Machine-learning estimates, not calculations

bixbyite In2O3 in Ia-3, Al on In's site next to P on O's site; estimated DFT-HSE06 (remark: shallow levels aren't counted); transition level above valence band (+3/+1): 1.92 eV
α-quartz SiO2 in P3221, Nb on Si's site next to P on Si's site; surrogate DFT-HSE06 (remark: shallow levels aren't counted); transition level above valence band (-1/-2): 7.06 eV
alpha-Al2O3, bromine atom occupying an oxygen lattice site next to a tantalum atom occupying an aluminum lattice site; ML-DFT-HSE06 (remark: shallow levels aren't counted); transition level above valence band (+1/0): 6.62 eV
HfO2 in Pca21, S on O's site next to interstitial C; surrogate DFT-HSE06 (remark: shallow levels aren't counted); transition level above valence band (+8/+6): 0.65 eV
diamond-cubic Ge in Fd-3m, Ag on Ge's site next to Ta on Ge's site; ML-predicted DFT-HSE06 (remark: shallow levels aren't counted); transition level above valence band (0/-1): 0.34 eV
2H-WS2 in P63/mmc, Se on S's site next to a vacancy of S; ML-estimated DFT-HSE06 (remark: shallow levels aren't counted); transition level above valence band (0/-1): 1.05 eV
rock-salt MgO, interstitial hydrogen next to interstitial nitrogen; ML-DFT-HSE06 (remark: shallow levels aren't counted); transition level above valence band (+2/+1): 1.54 eV
m-O2Zr, titanium atom occupying a zirconium lattice site next to interstitial vanadium; estimated DFT-HSE06 (remark: shallow levels aren't counted); transition level above valence band (+2/+1): 2.99 eV
ordered Hf0.5Zr0.5O2 in Pc, aluminum atom occupying a hafnium lattice site next to a zinc atom occupying a hafnium lattice site, modeled as an ordered alloy; surrogate DFT-HSE06 (remark: shallow levels aren't counted); transition level above valence band (+1/0): 0.59 eV
zinc-blende AlAs in F-43m, Be on Al's site next to interstitial Cr; estimated DFT-HSE06 (remark: shallow levels aren't counted); transition level above valence band (+1/0): 0.8 eV
B4 OZn, sodium atom occupying a zinc lattice site next to a strontium atom occupying a zinc lattice site; ML-estimated DFT-HSE06 (remark: shallow levels aren't counted); transition level above valence band (0/-1): 0.2 eV
wurtzite GaN in P63mc, indium atom occupying a gallium lattice site next to interstitial manganese; surrogate DFT-HSE06 (remark: shallow levels aren't counted); transition level above valence band (+2/+1): 1.61 eV
4H-CSi, gallium atom occupying a silicon lattice site next to interstitial iron; estimated DFT-HSE06 (remark: shallow levels aren't counted); transition level above valence band (0/-1): 2.73 eV
β-Ga2O3, niobium atom occupying a gallium lattice site next to an oxygen self-interstitial; ML-DFT-HSE06 (remark: shallow levels aren't counted); transition level above valence band (+2/0): 2.14 eV
sinoite (N2OSi2), iron atom occupying a silicon lattice site next to interstitial hydrogen; ML-DFT-HSE06 (remark: shallow levels aren't counted); transition level above valence band (+1/0): 0.2 eV
anatase O2Ti, carbon atom occupying an oxygen lattice site next to a hafnium atom occupying a titanium lattice site; ML-DFT-HSE06 (remark: shallow levels aren't counted); transition level above valence band (+1/-2): 3.28 eV